# Values estimated by a neural network for possibly hypothetical materials

compound & theory & remark & result \\
\hline
amorphous Hf40Al35Ta14Sc11 oxide & ML-r²SCAN+rVV10 & a learned potential made the glass & modulus of elasticity 142 GPa \\
hexagonal Nb$_3$S$_4$ (10-10)/InSe (0001) [P-6m2] & ML-r²SCAN+rVV10 with HSE06 band edges & this method failed a lab check & barrier height Φ$_{Bn}$ 0.30 eV \\